Surrogate-model predictions.

O6Th2Zr (P-3m1) by ML-DFT-r2SCAN -> electron effective mass 1.63 electron masses
LaNb6O12Sc (P-31m) by ML-DFT-r2SCAN -> electron effective mass 3.1 electron masses
Ca2Cd2P3 (C2/m) by ML-r²SCAN+rVV10 -> electron effective mass 0.42 electron masses
Ag40O32Si7Sn (Cm) by ML-DFT-r2SCAN -> electron effective mass 0.91 electron masses
NiPtF6 (P-31c) by ML-r²SCAN+U+rVV10 -> electron effective mass 4.1 electron masses
RbNaKBi (P21/c) by ML-r²SCAN+rVV10 -> electron effective mass 0.110 electron masses
Cs6HfMnO8Tl2 (P312) by ML-r²SCAN+rVV10 -> electron effective mass 0.76 electron masses
CuC10N2H8Br2Cl2 (P-1) by ML-r²SCAN+rVV10 -> electron effective mass 19.1 electron masses